Machine-learning estimates

When triclinic FePdO$_{3}$ [P$\bar{1}$] is calculated with ML-r²SCAN, the cohesive energy is 4.48 eV/atom. We ran ML-r²SCAN on trigonal Na$_{2}$MnAlH$_{4}$ [P3m1] and found that its cohesive energy is 2.48 eV/atom. We ran ML-r2SCAN+rVV10 on NbAl2SbO8 [I-43m] and found that its cohesive energy is 6.00 eV/atom. We ran ML-r2SCAN+rVV10 on triclinic InAlTaSe$_{5}$ [P1] and found that its cohesive energy is 4.32 eV/atom. We ran ML-r²SCAN on triclinic Ni$_{2}$As$_{3}$Pd$_{3}$Pt$_{4}$ [P1] and found that its cohesive energy is 4.70 eV/atom. We ran ML-r²SCAN on PuMo3B2 [P6/mmm] and found that its cohesive energy is 5.67 eV/atom. We ran ML-r²SCAN on monoclinic Al$_{3}$Pd$_{8}$Hg [Cm] and found that its cohesive energy is 4.25 eV/atom. We ran ML-r²SCAN on K3BaIn2P3 [Iba2] and found that its cohesive energy is 2.84 eV/atom. When trigonal CsRbGeF$_{6}$ [P312] is calculated with ML-r²SCAN, the cohesive energy is 4.12 eV/atom. When tetragonal V$_{2}$Au [P4/nmm] is calculated with ML-r²SCAN, the cohesive energy is 4.37 eV/atom. We ran ML-r2SCAN+rVV10 on triclinic YHICl [P1] and found that its cohesive energy is 4.07 eV/atom. When Cs2MnOS [Imm2] is calculated with ML-r2SCAN+rVV10, the cohesive energy is 3.69 eV/atom. When tetragonal ordered Hf$_{0.5}$Zr$_{0.5}$Mn$_{2}$ [I422] is calculated with ML-r²SCAN, the cohesive energy is 4.31 eV/atom. When tetragonal NaAg$_{2}$Ga$_{2}$ [P$\bar{4}$2$_{1}$m] is calculated with ML-r²SCAN, the cohesive energy is 2.57 eV/atom. When Ti4Mo2Sb3C3 [P212121] is calculated with ML-r²SCAN, the cohesive energy is 5.64 eV/atom. We ran ML-r²SCAN on orthorhombic Y$_{3}$Ta$_{3}$OsRh$_{4}$PtBi$_{6}$ [Pmm2] and found that its cohesive energy is 5.32 eV/atom. When tetragonal InZr [P4/mmm] is calculated with ML-r²SCAN, the cohesive energy is 4.41 eV/atom. We ran ML-r²SCAN on tetragonal PrP$_{2}$ [P4/nmm] and found that its cohesive energy is 4.63 eV/atom. We ran ML-r²SCAN on tetragonal Sr$_{2}$Au$_{3}$InP$_{4}$ [P$\bar{4}$m2] and found that its cohesive energy is 3.56 eV/atom. When Sc3InS [C2/c] is calculated with ML-r²SCAN, the cohesive energy is 4.54 eV/atom. We ran ML-r2SCAN+rVV10 on trigonal HgSbSe$_{3}$F [P3m1] and found that its cohesive energy is 2.67 eV/atom. We ran ML-r2SCAN+rVV10 on TlPb6H5 [C2/m] and found that its cohesive energy is 2.60 eV/atom. When Ta2GeSi3 [P4/nmm] is calculated with ML-r²SCAN, the cohesive energy is 5.99 eV/atom. When K5Sr3Mg2I15 [P1] is calculated with ML-r²SCAN, the cohesive energy is 2.93 eV/atom. When Y8V4Te7P3 [Cmmm] is calculated with ML-r2SCAN+rVV10, the cohesive energy is 5.16 eV/atom. When monoclinic Cs$_{3}$Al$_{2}$(AsO$_{4}$)$_{3}$ [Cm] is calculated with ML-r²SCAN, the cohesive energy is 4.67 eV/atom. We ran ML-r2SCAN+rVV10 on monoclinic Zn$_{26}$Bi$_{9}$Sb$_{18}$W$_{13}$ [C2/m] and found that its cohesive energy is 3.31 eV/atom. When cubic ScPtIrZn [F$\bar{4}$3m] is calculated with ML-r²SCAN, the cohesive energy is 5.42 eV/atom. We ran ML-r2SCAN+rVV10 on C2H8Br4O4Te [P-1] and found that its cohesive energy is 3.48 eV/atom. When monoclinic Mg$_{7}$CuY$_{8}$Co$_{8}$O$_{32}$ [C2] is calculated with ML-r²SCAN, the cohesive energy is 5.80 eV/atom. We ran ML-r2SCAN+rVV10 on rhombohedral ordered CaTe$_{0.75}$S$_{0.25}$ [R3m] and found that its cohesive energy is 4.17 eV/atom. When tetragonal La$_{4}$As [I4/m] is calculated with ML-r²SCAN, the cohesive energy is 4.34 eV/atom.